Estimates, from a fitted model

Columns: ML-estimated coefficient of thermal conductivity [W/(m K)]; ML-estimated Debye temperature [K]
InSiSe 7.7, 220
gold monosulfide 4.1, 140
PbTiS3 0.8, 220
Mg2Ge0.38Si0.62 4.0, 530
Be0.15Zn0.85Se 4.7, 280
Rb3Sn2F7 0.9, 190
MgH12MoO10 1.6, 380
RbLu(WO4)2 2.7, 290
CsZnTe2 1.0, 140
ErP12Os4 6.3, 490
CsPb2I5 0.31, 96
K0.05Na0.95I (Fm-3m) 1.3, 160
LiMg0.25Be0.75Bi 4.9, 270
V2PdS6 13, 290
NaCaF3 3.7, 460
dysprosium sesquiselenide (R-3c) 1.9, 220
Ba2Nb2O7 1.3, 370
BaBe2As2 4.2, 350
Y0.99Nd0.01NbO4 3.2, 480
Sr1.26Eu0.74GeSe4 0.9, 200
GdTaSnO6 4.5, 440
Zn3Sn 72, 220
Ga12Nd 23, 280
MgO0.992S0.008 37, 940